Estimates, from a fitted model

Columns: ML-estimated c lattice parameter [Angstrom]; ML-estimated Debye temperature [kelvin]
SrSe3 (No. 113): 4.042, 216
FeSb3Ru5 (No. 193): 5.11, 300
Ba0.38Sr0.62TiO3 (No. 99): 6.42, 470
ErFe3B4S12 (No. 155): 10.10, 335
CuAl12 (No. 139): 5.94, 459
P4bm Ag2ScAs2Se8: 10.52, 183
FeGePt2 (No. 123): 4.852, 231
LaIO4 (No. 141): 8.19, 277
R-3c Sr3MnCoO6: 10.84, 419
huntite-type europium aluminum borate: 8.13, 692
CsRbS (No. 129): 8.99, 140
BaTl2GeTe4 (No. 121): 7.96, 126
P6/mmm Nb(CrSi)6: 6.49, 691
R-3 Li3Ca0.4Sr0.6MnN3: 10.99, 527
Rb3Y2Br9 (No. 194): 12.70, 139
GdMn10V2 (No. 139): 5.89, 391
SrCu8P4 (No. 87): 5.13, 309
La0.16Ho0.84 (No. 166): 16.03, 175
Ce3TeO6Br3 (No. 176): 7.17, 274
ZrCoGe (No. 189): 4.050, 405
InPdO2 (No. 166): 17.05, 346
CsZnF6 (No. 166): 11.99, 192
CGeTa2 (No. 194): 13.25, 353
I4/mmm Y2AlO2: 15.72, 436